Machine-learning estimates, not calculations

4H-silicon carbide, bismuth-on-carbon substitution next to a carbon interstitial; estimated HSE06 (remark: shallow levels aren't counted); double donor level (2+/+) above E_v 1.1 eV
diamond (carbon), sulfur at a substitutional site next to chromium in an interstitial position; surrogate HSE06 (remark: shallow levels aren't counted); acceptor level (0/-) above E_v 4.8 eV
monoclinic IGZO (InGaZnO4) in P2/m, no. 10, magnesium-on-gallium substitution next to a phosphorus-on-indium substitution, an ordered alloy; surrogate HSE06; binding energy E_b for Mg_Ga (q = 0) + P_In (q = +2) ⇌ (Mg_Ga-P_In) (q = +2) (positive means attraction) 0.42 eV
cubic cadmium telluride (CdTe) in F-43m, no. 216, migration of the Br_Te–Vac_Te pair, zinc-blende, triply positive; ML-predicted HSE06; migration barrier 1.14 eV
monoclinic ordered Hf0.5Zr0.5O2 in Pc, no. 7, arsenic-on-zirconium substitution next to hydrogen in an interstitial position, an ordered alloy; ML-predicted HSE06; binding energy E_b for E_F at the CBM (positive means attraction) -2.92 eV
cubic gallium phosphide (GaP) in F-43m, no. 216, interstitial copper diffusion, zinc-blende, doubly positive; ML-HSE06; migration barrier 0.59 eV
ZB gallium arsenide, sodium-on-gallium substitution next to sodium in an interstitial position; surrogate HSE06 (remark: shallow levels aren't counted); acceptor level (0/-) above E_v 0.04 eV
diamond cubic silicon in Fd-3m, no. 227, silver at a substitutional site next to beryllium in an interstitial position; ML-HSE06 (remark: shallow levels aren't counted); acceptor level (0/-) above E_v 0.88 eV
m-zirconia, barium-on-zirconium substitution next to a gallium-on-zirconium substitution; ML-HSE06; binding energy E_b for Ba_Zr (q = 0) + Ga_Zr (q = -1) ⇌ (Ba_Zr-Ga_Zr) (q = -1) (positive means attraction) 1.66 eV
alpha-quartz SiO2 in P3221, interstitial C next to interstitial Li; ML-predicted HSE06 (remark: shallow levels aren't counted); acceptor level (0/-) above E_v 4.4 eV
anatase (titanium dioxide), indium-on-titanium substitution next to a nitrogen-on-oxygen substitution; surrogate HSE06; binding energy E_b for In_Ti (q = -1) + N_O (q = -1) ⇌ (In_Ti-N_O) (q = -2) (positive means attraction) -0.11 eV
ceria (CeO2) in Fm-3m, Sr on Ce's site next to interstitial N; ML-predicted HSE06; binding energy E_b for neutral defects (positive means attraction) 3.29 eV
tetragonal zirconium silicate (ZrSiO4) in I41/amd, no. 141, bromine-on-oxygen substitution next to a phosphorus-on-oxygen substitution; surrogate HSE06; binding energy E_b for Br_O (q = +1) + P_O (q = 0) ⇌ (Br_O-P_O) (q = +1) (positive means attraction) 0.61 eV
h-boron nitride in P63/mmc, no. 194, tungsten-on-boron substitution next to a boron vacancy defect; ML-estimated HSE06; binding energy E_b for W_B (q = 0) + Vac_B (q = -1) ⇌ (W_B-Vac_B) (q = -1) (positive means attraction) 4.2 eV
La2O3 in P-3m1, Ta migration by the vacancy mechanism, hexagonal, on La's site, paired with a vacancy of La, charge -1; ML-estimated r2SCAN; migration barrier 2.16 eV
ferroelectric orthorhombic hafnium oxide, lithium-on-hafnium substitution next to a sodium-on-hafnium substitution; ML-predicted HSE06 (remark: shallow levels aren't counted); transition level (4-/6-) below E_c 3.57 eV
alpha-alumina in R-3c, no. 167, beryllium-on-aluminum substitution next to manganese in an interstitial position; ML-predicted HSE06; binding energy E_b for Be_Al (q = -1) + Mn_i (q = +3) ⇌ (Be_Al-Mn_i) (q = +2) (positive means attraction) 2.62 eV
wurtzite beryllium oxide, copper-on-beryllium substitution next to an indium-on-beryllium substitution; ML-HSE06 (remark: shallow levels aren't counted); donor level (+/0) below E_c 6.32 eV
2H-tungsten diselenide, fluorine in an interstitial position next to hydrogen in an interstitial position; ML-predicted HSE06; binding energy E_b for F_i (q = -1) + H_i (q = +1) ⇌ (F_i-H_i) (q = 0) (positive means attraction) 0.75 eV
2H-molybdenum disulfide in P63/mmc, no. 194, silicon-on-molybdenum substitution next to a titanium-on-molybdenum substitution; surrogate HSE06; binding energy E_b for E_F at the CBM (positive means attraction) -1.21 eV
w-aluminum nitride, cobalt in an interstitial position next to manganese in an interstitial position; surrogate HSE06; binding energy E_b for E_F at midgap (positive means attraction) 0.13 eV
2H-tungsten disulfide, lanthanum-on-tungsten substitution next to sodium in an interstitial position; ML-HSE06; binding energy E_b for neutral defects (positive means attraction) 1.87 eV
CuAu-I ordered In0.5Ga0.5As in P-4m2, no. 115, chlorine-on-arsenic substitution next to a silicon-on-indium substitution, an ordered alloy; estimated HSE06 (remark: shallow levels aren't counted); triple donor level (3+/2+) above E_v 0.13 eV
cubic yttrium oxide, iron-on-yttrium substitution next to fluorine in an interstitial position; estimated HSE06; binding energy E_b for E_F at the CBM (positive means attraction) -0.42 eV